# Predictions of a model fitted to DFT for possibly hypothetical materials

Crystal	Space group	Functional	Result
orthorhombic Ag2BiGaS4 (silver bismuth gallium sulfide)	Pmn21, no. 31	ML-DFT (r2SCAN)	estimated least direct gap slope with log volume 1.5 eV
tetragonal Zr-Al-Ir compound Zr2AlIr	P4/nmm, no. 129	ML-DFT (r2SCAN)	interband ε2 (5 eV) 11
WMo3Se4O4	Pmmm	ML-r²SCAN+rVV10	Debye temperature of the mean phonon frequency 564 K
GaSb0.9375P0.0625/Al0.8125Ga0.1875As0.625Sb0.375 on InP(001)	-	ML-HSE06 + spin-orbit coupling	estimated second layer's gap 1.5 eV